At the ML-r²SCAN+rVV10 level, Ca2InSnTe4 (space group P4/mmm, no. 123) shows a shear modulus μ of 23.1 GPa.
According to ML-r²SCANh, CsAlCr2O8 (space group C2/m, no. 12) has a high-frequency relative permittivity of 2.98.
According to ML-r2SCAN, La2MgO2S2 (space group R-3, no. 148) has an ion-clamped dielectric constant (r²SCAN) of 4.94.
According to ML-r²SCAN+rVV10, Pb3Tb14S24 (space group C2, no. 5) (remark: without LO-TO splitting) has a highest phonon wavenumber at q = 0 (without LO–TO splitting) of 333 cm⁻¹.
At the ML-r2SCAN level, Sr2RhSn2 (space group P4/mmm, no. 123) shows an estimated bandgap of 0.00 eV.
At the ML-r2SCAN level, RhIr3Si4 (space group Pm, no. 6) shows a shear modulus μ of 101 GPa.
At the ML-r²SCAN+rVV10 level, amorphous zirconium aluminum oxynitride (Al/(Zr+Al) = 0.2, N/(N+O) = 0.28) (remark: a learned potential made the glass) shows a Young's modulus (Y) of 150 GPa.
According to ML-r²SCAN+U, NaMoSiO5 (space group P4/nmm, no. 129) has a formation enthalpy of -2.42 eV per atom.
At the ML-r²SCAN+rVV10 level, a tantalum disulfide contact to 1L-GeS shows an ideal work of separation (unrelaxed) of 0.37 J/m^2.
At the ML-r²SCAN+rVV10 on a learned potential's paths level, S vacancy migration in Bi2Se2S (space group R-3m, no. 166) (ion charge: -2, path: the easiest) shows a migration energy of 1.38 eV.
At the ML-r2SCAN level, a (10-11)-oriented minrecordite CaZn(CO3)2 surface shows a surface formation energy of 0.63 J/m^2.
According to ML-r2SCAN, amorphous Al0.65Mg0.2Si0.09Ti0.06O1.475 (remark: a learned potential made the glass) has a formation energy E_f of -3.07 eV per atom.